Predictions of a model fitted to DFT for real and hypothetical materials:

Crystal & Symmetry & Theory & E$_{coh}$ [eV atom⁻¹] \\
\hline
BaGd$_4$Si$_3$O$_{13}$ & P$\bar{6}$, no. 174 & ML-r2SCAN & 6.79 \\
BaNiN3 & Cmcm & ML-r2SCAN & 4.64 \\
Ba$_5$MgTe$_{12}$Ru$_3$Rh$_3$ & P2$_1$/c, no. 14 & ML-r2SCAN & 4.06 \\
Zn35CrO36 & P3m1 & ML-r2SCAN & 3.78 \\
MgLa(O$_2$)$_2$F & Cm, no. 8 & ML-r2SCAN & 5.10 \\
Sc$_3$Rh$_7$ & C2/m, no. 12 & ML-r2SCAN & 5.77 \\
TlBaCd2Te4 & I4mm & ML-r²SCAN+rVV10 & 2.92 \\
C$_4$H$_8$ClN & P2$_1$/c, no. 14 & ML-r²SCAN+rVV10 & 4.24 \\
Cu2GeV12S24 & Imm2 & ML-r2SCAN & 4.62 \\
HfIn$_2$Sn$_2$ & Cmcm, no. 63 & ML-r2SCAN & 3.66 \\
ScSeO & P2$_1$, no. 4 & ML-r2SCAN & 5.72 \\
CsKNaBi & P-3m1 & ML-r²SCAN+rVV10 & 1.89 \\
YBiOSe$_2$ & P4/nmm, no. 129 & ML-r²SCAN+rVV10 & 4.93 \\
KLiBaMgP$_2$ & Pmc2$_1$, no. 26 & ML-r2SCAN & 3.11 \\
Sr$_4$AuSb$_2$ & R$\bar{3}$m, no. 166 & ML-r²SCAN+rVV10 & 3.51 \\
Y2BiC & R-3m & ML-r2SCAN & 5.32 \\
Cs$_2$Zn$_3$ScF$_{12}$ & R$\bar{3}$m, no. 166 & ML-r2SCAN & 4.08 \\
La$_4$HfMg$_4$ScCoO & Cmcm, no. 63 & ML-r2SCAN & 3.91 \\
Na2 S6 Sc2 U1 & C2/m & ML-r2SCAN & 4.98 \\
Rb$_4$V$_2$O$_7$ & P2$_1$2$_1$2$_1$, no. 19 & ML-r2SCAN & 4.93 \\
Nb$_3$N$_2$ & Pbcn, no. 60 & ML-r²SCAN+rVV10 & 7.19 \\
Cs$_3$BaF$_7$ & Cm, no. 8 & ML-r2SCAN & 3.73 \\
Ra3Ac(BO3)3 & R-3 & ML-r2SCAN & 6.30 \\
ScFe2N3 & P-31m & ML-r2SCAN & 5.33 \\